Calculated results with some random noise added

approximate HSE06 run on α-Al2O3, C_Al-N_O complex (remark: C_Al–N_O(-4) has rearranged away from the named sites; C_Al–N_O(-4) may not be converged; the host may rearrange around C_Al–N_O(-4); the host may rearrange around C_Al(-3)) finished: binding energy associated with C_Al(-3) + N_O(-1) → C_Al–N_O(-4) = -0.44 eV
approximate r2SCAN run on ZnO (P63mc), vacancy-mediated Ga_Zn (V_Zn partner) in charge state -1, wurtzite finished: migration barrier (within the (0 0 1) plane) = 0.95 eV
approximate HSE06 run on cubic Sc2O3 (Ia-3), extra H atom between lattice sites with a single H interstitial as its nearest neighbour finished: reaction energy gain for H_i(-1) + H_i(+1) → H_i–H_i(0) = 0.46 eV
approximate HSE06 run on monoclinic HfO2, interstitial H beside an In atom occupying a Hf site (remark: the host may rearrange around In_Hf(+1)) finished: pair binding energy for a Fermi level at the host's own trapped hole's level = -0.12 eV
approximate HSE06 run on wurtzite GaN (P63mc), B on Ga's site next to Ca on Ga's site finished: binding energy associated with B_Ga(0) + Ca_Ga(0) → B_Ga–Ca_Ga(0) = 0.84 eV
approximate HSE06 run on α-quartz SiO2, nearest-neighbour pair of one As atom in place of a host Si atom and the F-on-O substitution finished: binding energy of the complex formed via As_Si(+1) + F_O(+1) → As_Si–F_O(+2) = -1.3 eV
approximate HSE06 run on β-Ga2O3, Fe_Ga-Mg_Ga pair finished: reaction energy gain for Fe_Ga(+1) + Mg_Ga(0) → Fe_Ga–Mg_Ga(+1) = 0.33 eV
approximate HSE06 run on zinc-blende GaP (F-43m), complex of S on the P site and S substituting for P (remark: the host may rearrange around S_P–S_P(0)) finished: binding energy of the pair in charge state 0 = 0.69 eV